Sr₃Y₂Mg₅Al₁₀Pt₈Rh₁₂ [P3̄m1, #164] | ML-r²SCAN | plasmonic quality factor −ε_1/ε_2 at 633 nm: 0.22
CsLiPaCl₆ [P3̄1c, #163] | ML-r2SCAN+rVV10 | atomisation energy per atom: 4.18 eV atom⁻¹
Dy2Ni3Cr6 [Cmmm] | ML-r²SCAN | transverse sound velocity: 2.63 km/s
BaGeF₆ [Fm3̄m, #225] | ML-r²SCAN | estimated bandgap volume deformation potential α_V: -4.46 eV
K₄ZnU₃O₁₂ [Im3̄m, #229] | ML-r²SCAN | spin-orbit-corrected formation energy per atom: -2.91 eV atom⁻¹
NiCuZnGa [P4mm, #99] | ML-r²SCAN | minimum plasma frequency: 7.21 eV
La₃GeN [Pnma, #62] | ML-r²SCAN | elastic modulus (E): 78 GPa
Sr14Fe10Ni4O37 [C2/m] | ML-r2SCAN+U | energy by which FM order is favored over the best competing order: -3 meV per magnetic atom